Neural-network predictions for real and hypothetical materials (not simulated directly):

When Pb(001) on GaPO4(01−12) (berlinite structure) is calculated with ML-r2SCAN+rVV10 with HSE06 band edges, the E$_c$ − E$_F$ at the interface is 2.33 eV. We ran ML-r²SCAN on Hf3Ti7Be5N16 in P2221 and found that its heat of formation is -1.62 eV/atom. We ran ML-r²SCAN on a (110)-oriented surface of SnRuCoMn in No. 216 and found that its specific surface energy is 1.72 J m-2. When ZnY$_4$S$_2$ in No. 212 is calculated with ML-r²SCAN, the modulus of elasticity in shear is 37.5 GPa. When a (011)-oriented surface of InCa$_2$SbP in No. 11 is calculated with ML-r²SCAN, the vacuum work function is 3.36 eV. We ran ML-r2SCAN, quasi-harmonic to first order on BaTb2PbO5 in Pnma and found that its mean linear thermal expansion coefficient at room temperature from r2SCAN is 10.0 ppm/°C. We ran ML-r²SCAN on Ni$_3$Si$_4$ in No. 166 and found that its intrinsic resistivity at 300 K is 8.6 micro-ohm cm. When a F dopant on a S site ($\mathrm{F_{S}}$) in RuPS in No. 14 is calculated with ML-HSE (remark: further charges may be stable), the (-1/0) defect level above the top of the valence band is 0.85 eV. We ran ML-r²SCAN on Ga$_2$Y$_5$ in No. 15 and found that its heat of formation is -0.41 eV/atom. When MgCa$_2$P in No. 166 is calculated with ML-r²SCAN, the heat of formation is -0.72 eV/atom. When amorphous Nb96La4 oxide is calculated with ML-r2SCAN+rVV10 (remark: a learned potential made the glass), the elastic modulus (E) is 64 GPa. When Dy$_2$Eu$_3$Si$_3$ in No. 123 is calculated with ML-GGA-PBEsol, the bulk elastic modulus is 51.8 GPa.